Compound; Space group; Functional; Result
Na3Ce2PuH6Br24; Pma2; ML-r2SCAN+rVV10; DOS effective mass m*_DOS (holes) 7.2 m₀
Pb2SiSe4; P21/c; ML-DFT (r2SCAN); D_calc 6.12 g/cc